Estimates, from a fitted model

Columns: ML-estimated temperature of fusion [K]; ML-estimated energy of formation [eV/at.]; ML-estimated thermal conductivity [W/(m K)]; ML-estimated Debye temperature θ_D [K]; ML-estimated volume per atom [Å³/atom]
BaGa₂GeTe₆ | 1009, -0.67, 0.64, 170, 33.2
P₄CdTe₃ | 916, -0.13, 1.60, 205, 25.5
Ni₂Sn | 1326, -0.23, 29.7, 309, 13.53
Cr4Bi3 | 1154, 0.06, 2.29, 216, 20.8
Sr₂Ca₃Si₁₈Ge₆ | 1130, -0.25, 11.0, 403, 20.1
GeAsTe [No. 52] | 799, -0.12, 2.24, 201, 27.4
Br₃N | 249, 0.20, 1.33, 121, 29.6
Cs₂W₂S₇ | 916, -0.89, 0.94, 141, 29.1
Pd₂PbSc₂ | 1519, -0.82, 20.4, 229, 19.28
Na₁₁Cd₂Ga₃As₈ | 1078, -0.53, 1.26, 255, 23.9
Au4Ag9 | 1216, -0.04, 300, 210, 16.94
EuBi₄O₇ | 1292, -1.69, 1.49, 232, 16.68
Be₅Zn [No. 216] | 1483, -0.05, 118, 956, 9.07
SrSn₂ | 1144, -0.53, 2.18, 210, 32.0
ZrCu₂ [No. 194] | 1316, -0.18, 20.4, 314, 15.27
SrC | 1492, -0.17, 4.82, 240, 25.3
GeO | 1023, -1.41, 6.4, 380, 15.04
Cd₃Ga₂S₆ | 1273, -0.81, 2.17, 234, 23.1
Cs₃Ag₂Bi₅Se₁₀ | 1033, -0.58, 0.375, 165, 30.8
Y₂SiHg₂Pt | 1493, -0.83, 10.7, 231, 21.1
FeAu₃Cl₁₁ | 447, -0.52, 1.20, 145, 25.8
MnCo₂P | 1489, -0.45, 22.4, 461, 11.18
GdPCl₆ | 512, -1.66, 1.08, 176, 27.9
Ni₂O(SeO₄) | 1466, -1.11, 5.9, 467, 11.15